Output of a DFT surrogate for possibly hypothetical materials:

ML-HSE06 gives C₂₀H₂₄Br₂N₈O₆S₂ [P1̄] a high-frequency dielectric constant of 2.89.
ML-r²SCAN gives CsPaB₂O₆ [Pnnm] a shear modulus of 24.6 GPa.
ML-r2SCAN+U predicts that GaAs₃O₆ [P3₁12] has an estimated energy gap of 3.81 eV.
ML-r2SCAN, quasi-harmonic to first order gives Au₄AgSn [F4̄3m] an αV/3 at 300 K (r2SCAN) of 21.9 ppm/°C.
ML-r2SCAN with HSE06 band edges predicts that the S vacancy in BiTmS [P2₁3] (remark: further charges may be stable; 4f levels left out) has a (-/0) acceptor level above the valence band of 0.95 eV.
ML-r2SCAN+rVV10 predicts that Ge₃TeSe₂S₁₂ [Pmm2] (calculated at 300 K) has an isotope-pure lattice thermal conductivity (LTC) of 2.01 W/m-K.
ML-r²SCAN gives Sr₃GeS₄ [Pm] an estimated energy gap of 1.27 eV.
ML-r²SCAN predicts that K₉InGe₉Pt₃Au₅ [P3̄m1] has a plasma frequency of 2.95 eV.
ML-r2SCAN+rVV10 predicts that ScBi₂O₃N [P2₁/m] has a shear modulus of 35.8 GPa.
ML-r²SCAN predicts that Ti6Ga3Fe3Si4 [P-1] has a ρ(300 K) of 137 uOhm cm.
ML-r2SCAN+rVV10 predicts that Amm2 KNbO3(010) on P42/mnm GeO2(110) (remark: this method failed a lab check) has an ideal work of separation (W_sep) of 1.24 J/m^2.
ML-r2SCAN+rVV10 gives amorphous Si₉₁C₉ (at.%, ρ = 2.395 g/cm³) (remark: a learned potential made the glass) an energy of formation from the elements of 0.28 eV atom⁻¹.
an ML model of a dielectric-dependent hybrid + SOC gives the junction between β-Ga₁.₇₅In₀.₂₅O₃ and β-AlGaO₃ (substrate: β-Al₀.₂₅In₀.₂₅Ga₁.₅O₃(2̄01)) (remark: this method failed a lab check) a conduction band offset of β-AlGaO₃ with respect to β-In₀.₂₅Ga₁.₇₅O₃ of 0.81 eV.
ML-r2SCAN+U predicts that a (110)-oriented surface of PbNi(SO₄)₂ [C2/m] (from the bulk band edges) has an ionisation energy of 8.27 eV.
ML-r2SCAN+rVV10 gives amorphous Fe₈₀H₂₀ (at.%, ρ = 2.521 g/cm³) (remark: a learned potential made the glass) an energy of formation from the elements of 0.29 eV atom⁻¹.
ML-r²SCAN gives K2ZnCo2Bi6O15 [R-3] an average lattice thermal conductivity κL at 300 K without isotope scattering (Boltzmann transport equation, r2SCAN) of 1.70 W/m-K.
ML-r²SCAN predicts that Li8Sb2Te [Immm] has an effective mass of a hole (m*h) of 0.47 m0.
ML-r²SCAN predicts that YMoAlC [P2/c] has an E_f of -0.40 eV atom⁻¹.
ML-r²SCAN predicts that NbGa3Sb3Rh2 [F-43m] has a compression modulus of 112 GPa.
ML-r2SCAN with HSE06 band edges predicts that the PdSn/H-terminated diamond(111) metal-semiconductor junction (remark: this method failed a lab check) has an Ec − EF at the interface of 4.79 eV.
ML-HSE06 + SOC gives the junction between In₀.₀₆₂₅Al₀.₄₃₇₅Ga₀.₅As₀.₆₈₇₅Sb₀.₃₁₂₅ and Ga₀.₅₆₂₅In₀.₄₃₇₅As (substrate: InP(110)) (remark: this method failed a lab check) a valence band offset of In₀.₀₆₂₅Al₀.₄₃₇₅Ga₀.₅As₀.₆₈₇₅Sb₀.₃₁₂₅ with respect to In₀.₄₃₇₅Ga₀.₅₆₂₅As of 0.10 eV.
ML-r2SCAN+rVV10 gives amorphous Al₁₉C₂₄N₂₅H₃₂ (ρ = 2.621 g/cm³) (remark: a learned potential made the glass) an energy of formation from the elements of -0.47 eV atom⁻¹.
ML-DD-RSH-CAM gives Cl on O's site in Ba3MgTa2O9 [P-3m1] (remark: further charges may be stable) a (0/+) donor level above the valence band of 5.42 eV.
ML-r2SCAN+rVV10 gives KScGeBr₆ [P3̄1c] a shear modulus of 7.7 GPa.